Machine-learning estimates, not calculations

compound  method  remark  work of separation [J/m²]
Ni2In3(01-11) with a Pt(100) overlayer  surrogate r²SCAN+rVV10  -  3.37
Mo2B(001) with a Nb(110) overlayer  surrogate r²SCAN+rVV10  -  5.24
Cu3Au(111) deposited on rutile-type IrO2(100)  surrogate r²SCAN+rVV10  this method has passed no lab check, and failed one on pairs that react  2.28
Sn(100) with a HfRu(110) overlayer  surrogate r²SCAN+rVV10  -  2.59
Au2O3(010) with an As(0001) overlayer  surrogate r²SCAN+rVV10  this method failed a lab check: work of separation  1.42
KTaO3(100) with a RbAu(100) overlayer  surrogate r²SCAN+rVV10  -  0.87
Ir2Si(100) with a FeCo(110) overlayer  surrogate r²SCAN+rVV10  -  4.05
SrSe(100) with a Ca4As2O(001) overlayer  surrogate r²SCAN+rVV10  -  1.19
SrZnF4(112) with a Mo5Ge3(110) overlayer  surrogate r²SCAN+rVV10  this method failed a lab check: work of separation  1.17
P-3m1 Sc2C(0001) on I4/mmm MoSi2(101)  surrogate r²SCAN+rVV10  -  3.48
TiH2(101) with a FeAl6(001) overlayer  surrogate r²SCAN+rVV10  -  1.83
ScPt(111) with a NbB2(10-11) overlayer  surrogate r²SCAN+rVV10  -  2.88
P63/mmc Ru2B3(10-12) on P42/mnm MnO2(100)  surrogate r²SCAN+rVV10  this method failed a lab check: work of separation  2.71
KF(100) with a Ti3AlC(100) overlayer  surrogate r²SCAN+rVV10  this method failed a lab check: work of separation  0.51
CaWO4(101) with a SrIn2O4(001) overlayer  surrogate r²SCAN+rVV10  -  1.07
AlP(110) with a Mg(10-10) overlayer  surrogate r²SCAN+rVV10  this method failed a lab check: work of separation  1.34